# Learned estimates of DFT results for real and hypothetical materials (not simulated directly)

When Si (001) with a Pd2Ga overlayer, with Te segregation is calculated with ML-DFT-r2SCAN, the interfacial energy is 0.6 J/m^2. When diamond (111) with a Ti3SiC2 overlayer is calculated with ML-DFT-r2SCAN, the interfacial energy is 0.7 J/m^2. When diamond (110) with a ZrGa2 overlayer is calculated with ML-DFT-r2SCAN, the interfacial energy is 3.8 J/m^2. When 6H-SiC (000-1) with a LaIr5 overlayer is calculated with ML-DFT-r2SCAN, the interfacial energy is 0.0 J/m^2. When AlSb (001) with a Cu2Sb overlayer is calculated with ML-DFT-r2SCAN, the interfacial energy is 0.6 J/m^2. We ran ML-DFT-r2SCAN on Ti5Si3 on InAlP2(110) and found that its interfacial energy is 0.4 J/m^2. We ran ML-DFT-r2SCAN on InP (001) with a ScAl3 overlayer and found that its interfacial energy is 0.3 J/m^2. We ran ML-DFT-r2SCAN on V2B3 on Si(001) and found that its interfacial energy is 1.8 J/m^2. When SiGe (001) with an ErBi overlayer is calculated with ML-DFT-r2SCAN, the interfacial energy is 0.7 J/m^2. We ran ML-DFT-r2SCAN on 3C-SiC (110) with a La2Sn5 overlayer and found that its interfacial energy is 2.0 J/m^2. We ran ML-DFT-r2SCAN on Ge (111) with a WIr3 overlayer and found that its interfacial energy is 1.1 J/m^2. We ran ML-DFT-r2SCAN on InGaP2 (110) with a Sm overlayer and found that its interfacial energy is -3.4 J/m^2. When Cd2SeTe (001) with a MoNi4 overlayer is calculated with ML-DFT-r2SCAN, the interfacial energy is 1.1 J/m^2. We ran ML-DFT-r2SCAN on GaSb (110) with a Ti3Ir overlayer and found that its interfacial energy is 0.4 J/m^2. When YGa2 on SiGe(110) is calculated with ML-DFT-r2SCAN, the interfacial energy is 0.6 J/m^2. When ZrGe on Cd2SeTe(110) is calculated with ML-DFT-r2SCAN, the interfacial energy is 0.4 J/m^2. When Ge (001) with a TiAl overlayer is calculated with ML-DFT-r2SCAN, the interfacial energy is 0.4 J/m^2. We ran ML-DFT-r2SCAN on GaSb (110) with a Cr overlayer and found that its interfacial energy is 1.6 J/m^2. We ran ML-DFT-r2SCAN on PdIn on AlAs(001) and found that its interfacial energy is 0.9 J/m^2. We ran ML-DFT-r2SCAN on GaAs (110) with an Er3Si5 overlayer and found that its interfacial energy is -0.1 J/m^2. We ran ML-DFT-r2SCAN on CdS (0001) with a Ta2Co overlayer and found that its interfacial energy is 0.2 J/m^2. We ran ML-DFT-r2SCAN on GaAs (110) with a Lu3Si5 overlayer and found that its interfacial energy is 0.0 J/m^2. We ran ML-DFT-r2SCAN on ScZn on GaN(000-1) and found that its interfacial energy is -0.2 J/m^2. When AlN (000-1) with a ZrSi overlayer is calculated with ML-DFT-r2SCAN, the interfacial energy is 2.3 J/m^2.